Estimates, from a fitted model

Columns: ML-estimated work function [electron volts]; ML-estimated highest phonon frequency ω_max [cm⁻¹]; ML-estimated shear modulus G [gigapascals]; ML-estimated formation enthalpy [eV/atom]
Zr0.7Hf0.3Se2 is 5.32, 249, 23.0, -1.48
InLa2N3 is 3.43, 575, 57, -1.15
Ti0.92Sn0.08Te2 is 5.24, 267, 19.9, -0.74
Bi1.25B0.75Te3 is 4.86, 556, 12.5, -0.08
TaB0.576Cl1.344 is 4.29, 865, 27.2, -1.17
ErEuO3Rb is 2.72, 440, 45.4, -3.13
CdGe2Tm2 is 3.90, 229, 52, -0.73
La0.53Ca0.47B6 is 2.77, 1144, 149, -0.46
Co3Ge is 4.81, 275, 67, -0.13
Sr0.96Dy0.04B6 is 3.10, 1266, 109, -0.47
Ag0.178Cu1.602Se is 5.11, 238, 19.3, -0.18
CsFe2P2 is 1.55, 415, 35.6, -0.57